Estimates from a network trained on simulations for real and hypothetical materials.

Ta(110) on Nb2O5(111) (B-type pentoxide structure) | ML-r2SCAN+rVV10 (remark: this method failed a lab check) | ideal work of separation 2.87 J/m2
Nb<sub>2</sub>O<sub>5</sub>(100)/Li(110) interface | ML-r2SCAN+rVV10 (remark: this method failed a lab check) | ideal work of separation 2.42 J/m2